ML estimates for real and hypothetical materials (not calculations):

We ran ML-r²SCAN+rVV10 with HSE06 band edges on ZrO2-terminated BaZrO3(001) (cubic perovskite structure) covered by Bi(0001) and found that its electron injection barrier is 2.42 eV.

When LaScO3(001) (orthorhombic perovskite structure) covered by Os(0001) is calculated with ML-r²SCAN+rVV10 with HSE06 band edges, the electron injection barrier is 2.51 eV.